Compound & Theory & Remark & Static dielectric constant \\
\hline
a-Hf$_{27}$Te$_{40}$S$_{33}$ & ML-r²SCAN & a learned potential made the glass & 21 \\
amorphous 80Al$_{2}$O$_{3}$-20In$_{2}$O$_{3}$ (mol%) & ML-r²SCAN & a learned potential made the glass & 10 \\
amorphous 86.3SiO$_{2}$-7.1ZnO-5.1MgO-1.5Al$_{2}$O$_{3}$ (mol%) & ML-r²SCAN & a learned potential made the glass & 4.5 \\
amorphous 94.2WO$_{3}$-5.8Li$_{2}$O (mol%) & ML-r²SCAN & a learned potential made the glass & 12 \\
a-Ge$_{34}$S$_{52}$Se$_{14}$ & ML-r²SCAN & a learned potential made the glass & 6.7 \\
amorphous 59.8Bi$_{2}$O$_{3}$-36.1SnO$_{2}$-4.1Ga$_{2}$O$_{3}$ (mol%) & ML-r²SCAN & a learned potential made the glass & 23 \\
amorphous 68Al$_{2}$O$_{3}$-27Ta$_{2}$O$_{5}$-5Sc$_{2}$O$_{3}$ (mol%) & ML-r²SCAN & a learned potential made the glass & 12 \\
amorphous 59SiO$_{2}$-35BaO-6TiO$_{2}$ (mol%) & ML-r²SCAN & a learned potential made the glass & 9 \\
a-Si$_{0.94}$Al$_{0.06}$O$_{1.006}$N$_{0.643}$ & ML-r²SCAN & a learned potential made the glass & 5.8 \\
a-Ge$_{29}$Sb$_{10}$Se$_{61}$ & ML-r²SCAN & a learned potential made the glass & 14 \\
a-Y$_{34}$Sb$_{8}$Sn$_{8}$Te$_{50}$ & ML-r²SCAN & a learned potential made the glass & 24 \\
amorphous La48Hf40Zr12 oxynitride with 46% N & ML-r²SCAN & a learned potential made the glass & 25 \\